# Surrogate-model predictions for possibly hypothetical materials (not calculations)

Task: estimate the ML-HSE06 on a learned potential's paths result for selenium diffusion via vacancies in Ra4SnSe5 (#79) (ion charge: -2, path: the easiest).
Answer: Em 1.04 eV

Task: estimate the ML-r2SCAN on a learned potential's paths result for migration of the lithium interstitial in FrLi7Ti3Zn16S26 (#2) (ion charge: 1, path: the easiest).
Answer: Em 0.47 eV

Q: What does ML-r2SCAN on a learned potential's paths give for migration of the nitrogen interstitial in YAlN2 (#26) (path: the easiest)?
A: The Em is 1.31 eV.

Task: estimate the ML-r2SCAN+rVV10 on a learned potential's paths result for oxygen diffusion via vacancies in V2O5 (#11) (ion charge: -2, path: the easiest).
Answer: Em 0.90 eV

Q: What does ML-r2SCAN on a learned potential's paths give for beryllium diffusion via vacancies in Be6Hg7O16 (#220) (path: the easiest)?
A: The Em is 1.94 eV.

Q: What does ML-HSE06 on a learned potential's paths give for oxygen diffusion via vacancies in Ta2WMo2O14 (#166) (ion charge: -2, path: the easiest)?
A: The Em is 0.92 eV.

Q: What does ML-HSE06 on a learned potential's paths give for migration of the sulfur interstitial in Cd2TiS4 (#91) (path: the easiest)?
A: The Em is 0.35 eV.

Q: What does ML-r2SCAN on a learned potential's paths give for bismuth diffusion via vacancies in BiInO3 (#62) (ion charge: 3, path: the easiest)?
A: The Em is 2.94 eV.

Task: estimate the ML-r2SCAN on a learned potential's paths result for migration of the zinc interstitial in Zn2WO4 (#91) (ion charge: 2, path: the easiest).
Answer: Em 0.26 eV

Task: estimate the ML-r2SCAN on a learned potential's paths result for platinum diffusion via vacancies in Pt5Zn2Ga (#55) (path: the easiest).
Answer: Em 1.54 eV

Task: estimate the ML-r2SCAN on a learned potential's paths result for migration of the fluorine interstitial in ThVO4F (#12) (ion charge: -1, path: the easiest).
Answer: Em 0.48 eV

Task: estimate the ML-r2SCAN on a learned potential's paths result for Cu migration by the vacancy mechanism in Cu3CrS4 (I-42m) (path: the easiest).
Answer: Em 0.67 eV